Task: estimate the ML-r2SCAN meta-GGA result for Sr3Ca9In2Se12S3 in Pm (at 300 kelvin).
Answer: thermal diffusivity α (lattice only) 1.19 mm²/s

Task: estimate the ML-r2SCAN meta-GGA result for IrGa3 in P42/n (at 300 kelvin).
Answer: thermal diffusivity α (lattice only) 0.88 mm²/s

Q: What does ML-r2SCAN meta-GGA give for CaAlON in Pca21 (at 300 kelvin)?
A: The thermal diffusivity α (lattice only) is 4.2 mm²/s.

Q: What does ML-r2SCAN+rVV10 give for RbTmTe2 in R-3m (at 300 K)?
A: The thermal diffusivity α (lattice only) is 2.41 mm²/s.

Task: estimate the ML-r2SCAN meta-GGA result for Ag2Nb4O11 in P1 (at 300 kelvin).
Answer: thermal diffusivity α (lattice only) 0.58 mm²/s

Q: What does ML-r2SCAN+rVV10 give for Rb8MnPtSe6 in Fmm2 (at 300 kelvin)?
A: The thermal diffusivity α (lattice only) is 0.47 mm²/s.

Task: estimate the ML-r2SCAN+rVV10 result for Ca4SnTe5 in I4 (at 300 kelvin).
Answer: thermal diffusivity α (lattice only) 2.83 mm²/s

Q: What does ML-r2SCAN+rVV10 give for Ba3Te2O in Pbam (at 300 kelvin)?
A: The thermal diffusivity α (lattice only) is 1.17 mm²/s.

Q: What does ML-r2SCAN+rVV10 give for Cs2MgSnS4 in C2 (at 300 kelvin)?
A: The thermal diffusivity α (lattice only) is 0.61 mm²/s.

Task: estimate the ML-r2SCAN meta-GGA result for SiP2C3 in P21 (at 300 K).
Answer: thermal diffusivity α (lattice only) 35.2 mm²/s

Q: What does ML-r2SCAN+rVV10 give for VPS4 in C2/m (at 300 kelvin)?
A: The thermal diffusivity α (lattice only) is 5.3 mm²/s.

Q: What does ML-r2SCAN+rVV10 give for Ti4Cu6H9O15F3 in C2/m (at 300 K)?
A: The thermal diffusivity α (lattice only) is 1.09 mm²/s.

Task: estimate the ML-r2SCAN meta-GGA result for K2ZnSnSe4 in P4/nbm (at 300 kelvin).
Answer: thermal diffusivity α (lattice only) 1.06 mm²/s

Q: What does ML-r2SCAN meta-GGA give for Cd3MgGe2O8 in C2/c (at 300 kelvin)?
A: The thermal diffusivity α (lattice only) is 1.15 mm²/s.

Task: estimate the ML-r2SCAN meta-GGA result for Li2YNpTe4 in P2/m (at 300 kelvin).
Answer: thermal diffusivity α (lattice only) 1.33 mm²/s

Task: estimate the ML-r2SCAN+rVV10 result for Na6Np3Sc6SiSn2Se22 in P-1 (at 300 kelvin).
Answer: thermal diffusivity α (lattice only) 0.60 mm²/s